{"compound": "1L ZrNCl contacted by PdTe2", "method": "ML-r2SCAN+rVV10 with HSE06 band edges", "remark": "this method failed a lab check", "electron barrier [eV]": 0.28}
{"compound": "Mg0.0625Cd0.0625Zn0.875O/In0.0625Al0.1875Ga0.75N on GaN(0001)", "method": "ML-HSE06 with spin–orbit coupling", "remark": "this method failed a lab check", "hole barrier from the first layer into the second [eV]": 0.14}
{"compound": "K2AgMnF6", "space_group": "Fm-3m", "system": "(100) surface", "method": "ML-r2SCAN+U", "ionization energy [eV]": 4.87}
{"compound": "lead manganite (PbMnO3)", "space_group": "Pnma", "method": "ML-HSE06", "electronic permittivity": 8.3}
{"compound": "Au2Al", "space_group": "Pnnm", "system": "(100) surface", "method": "ML-r2SCAN", "surface energy [J/m²]": 1.04}
{"compound": "ScNbPd2SiP", "space_group": "P4/nmm", "method": "ML-r2SCAN", "bulk modulus [GPa]": 166}
{"compound": "MgNdGaO4", "space_group": "P2_12_12_1", "system": "silver replacing magnesium (Ag_Mg), at the chemical potential limit most favorable to the defect", "method": "ML-r2SCAN with HSE06 band edges", "remark": "further charges may be stable", "formation energy with Fermi level in mid gap [eV]": 1.35}
{"compound": "Na23AgGe12O36", "space_group": "P1", "method": "ML-HSE06", "predicted band gap [eV]": 3.49}
{"compound": "Rb3CsSr2F8", "space_group": "P-3m1", "method": "ML-r2SCAN", "electron effective mass [electron masses]": 0.54}
{"compound": "Cs3PdPb4", "space_group": "Pmmn", "system": "(013) surface", "method": "ML-RPBE", "adsorption energy of H by RPBE [eV]": 0.13}
{"compound": "film of R-3m GeSb2Te4(0001) on P6_3/mmc InSe(0001)", "method": "ML-r2SCAN+rVV10 with HSE06 band edges", "valence offset (film less substrate) [eV]": 0.98}
{"compound": "TcMo2WSe4S4", "space_group": "P3m1", "method": "ML-HSE06", "predicted band gap [eV]": 0.84}
{"compound": "amorphous Cu–As alloy (66 at.% Cu and 34 at.% As)", "method": "ML-r2SCAN", "remark": "a learned potential made the glass", "density [g/cm³]": 7.12}
{"compound": "tin(II) sulfate (SnSO4)", "space_group": "P-1", "method": "ML-r2SCAN+rVV10", "remark": "without LO-TO splitting", "highest zone-center phonon [cm⁻¹]": 1185}
{"compound": "dicalcium diarsenate (Ca2As2O7)", "space_group": "C2/c", "system": "oxygen self-interstitial (O_i), at the chemical potential limit most favorable to the defect", "method": "ML-r2SCAN with HSE06 band edges", "remark": "further charges may be stable", "formation energy with Fermi level in mid gap [eV]": 2.23}
{"compound": "Ta host with Zn solute at T = 900 K", "method": "ML-r2SCAN", "free energy of segregation to grain boundaries [eV]": -0.80}